Estimated by a model fitted to DFT

ML-estimated r2SCAN+rVV10 run on Fd-3m LaPt2(111) on Ibam Ba2ZnAs2(010) (remark: this method failed a lab check: work of separation) finished: interfacial work of separation = 1.32 J/m2
ML-estimated r2SCAN+rVV10 run on hexagonal manganese arsenide (10-10)/CrB-type tantalum monoboride (001) interface finished: interfacial work of separation = 2.58 J/m2